Machine-learning estimates, not calculations

WS2 (space group P63/mmc), Cr migration by the interstitial mechanism, bulk 2H, charge 0 / ML-predicted DFT (r2SCAN) / migration barrier: 1.09 eV
InGaZnO₄ (space group P2/m, #10), calcium-strontium pair (Ca_In–Sr_Ga), long-range-ordered alloy / estimated hybrid DFT (HSE06) / binding energy (positive if they attract) (Fermi level at the conduction band's bottom): -0.37 eV
4H-SiC (space group P63mc), B on C's site next to Pt on Si's site / estimated hybrid DFT (HSE06) (remark: shallow levels aren't counted) / transition level below conduction band (0/-1): 1.74 eV
zincblende GaSb (space group F4̄3m, #216), interstitial tungsten (Wᵢ) diffusion, q = 0 / ML-estimated hybrid DFT (HSE06) / migration barrier: 1.15 eV
α-SnO (space group P4/nmm), P on Sn's site next to interstitial Mn / ML-estimated hybrid DFT (HSE06) / binding energy (positive if they attract) (Fermi level at mid-gap): 1.21 eV
cubic Y₂O₃, zirconium-sodium pair (Zr_Y–Naᵢ) / surrogate hybrid DFT (HSE06) (remark: shallow levels aren't counted) / transition level above valence band (0/-1): 5.64 eV
monoclinic HfO₂, boron-molybdenum pair (B_Hf–Mo_Hf) / surrogate hybrid DFT (HSE06) / binding energy (positive if they attract) (between neutral defects): 2.86 eV
zincblende SiGe (space group F4̄3m, #216), sulfur-chromium pair (S_Si–Crᵢ), long-range-ordered alloy / ML-hybrid DFT (HSE06) (remark: shallow levels aren't counted) / transition level above valence band (+2/+1): 0.29 eV
wurtzite GaN (space group P63mc), Zr on Ga's site next to Zr on Ga's site / ML-predicted hybrid DFT (HSE06) (remark: shallow levels aren't counted) / transition level above valence band (+2/+1): 2.92 eV
rutile (TiO₂), fluorine-chlorine pair (F_O–Clᵢ) / ML-hybrid DFT (HSE06) (remark: shallow levels aren't counted) / transition level above valence band (+2/+1): 2.05 eV
wurtzite BeO, calcium-lanthanum pair (Ca_Be–La_Be) / estimated hybrid DFT (HSE06) (remark: shallow levels aren't counted) / transition level above valence band (+1/-1): 7.88 eV
diamond cubic Si (space group Fd3̄m, #227), beryllium-nitrogen pair (Beᵢ–Nᵢ) / ML-hybrid DFT (HSE06) / binding energy (positive if they attract) (Fermi level at mid-gap): 2.31 eV
zincblende BN (space group F4̄3m, #216), interstitial selenium (Seᵢ) diffusion, q = 0 / ML-estimated DFT (r2SCAN) / migration barrier: 2.26 eV
alpha-quartz SiO₂, carbon-sodium pair (C_O–Na_Si) / surrogate hybrid DFT (HSE06) (remark: shallow levels aren't counted) / transition level above valence band (-3/-5): 7.26 eV
NiSi (space group Pnma), Ga migration by the vacancy mechanism, orthorhombic, on Si's site, paired with a vacancy of Si / ML-estimated DFT (r2SCAN) / migration barrier: 1.69 eV
zincblende ZnS, copper-lanthanum pair (Cu_Zn–La_Zn) / estimated hybrid DFT (HSE06) / binding energy (positive if they attract) (between neutral defects): 3.07 eV
rhombohedral LaAlO₃ (space group R3̄c, #167), cobalt-nitrogen pair (Coᵢ–Nᵢ) / ML-hybrid DFT (HSE06) / binding energy (positive if they attract) (Co_i(+2) + N_i(+2) → Co_i–N_i(+4)): -0.07 eV
alpha-Al2O3 (space group R-3c), W on Al's site next to interstitial H / ML-predicted hybrid DFT (HSE06) / binding energy (positive if they attract) (between neutral defects): 2.56 eV
tetragonal ZrO₂ (space group P4₂/nmc, #137), diffusion of the C_Zr-V_Zr complex, q = -4 / surrogate hybrid DFT (HSE06) / migration barrier: 3.01 eV
w-AlN, vacancy-cobalt pair (V_N–Coᵢ) / surrogate hybrid DFT (HSE06) (remark: shallow levels aren't counted) / transition level above valence band (0/-1): 4.46 eV
zincblende BAs, arsenic-manganese pair (As_B–Mn_B) / estimated hybrid DFT (HSE06) (remark: shallow levels aren't counted) / transition level above valence band (+1/0): 1.23 eV
ordered ferroelectric HfZrO₄ (space group Pc, #7), interstitial silicon (Siᵢ) diffusion, q = +2 / ML-predicted hybrid DFT (HSE06) / migration barrier: 1.69 eV
C-type Sc₂O₃, fluorine-sulfur pair (F_O–S_O) / ML-predicted hybrid DFT (HSE06) / binding energy (positive if they attract) (F_O(+1) + S_O(+2) → F_O–S_O(+3)): -0.23 eV
2H-WSe₂ (space group P6₃/mmc, #194), phosphorus-chromium pair (P_Se–Crᵢ) / estimated hybrid DFT (HSE06) / binding energy (positive if they attract) (P_Se(-1) + Cr_i(+2) → P_Se–Cr_i(+1)): 1.18 eV